cubic KI (110) covered by cubic Nb (100), coincidence cell 3 | ML-r2SCAN+rVV10 (remark: this method failed a lab check) | ideal work of separation 0.56 J/m^2
tetragonal BaNb4O6 (001) covered by cubic Sc2O3 (110) | ML-r2SCAN+rVV10 (remark: this method failed a lab check) | ideal work of separation 1.69 J/m^2